Neural-network predictions for materials that may not exist

ML-r2SCAN+rVV10 gives Ta-terminated ε-TaN-type TaN(0001) with a Be(0001) overlayer (remark: this method failed a lab check) a work of separation (WoS) of 5.2 J m-2.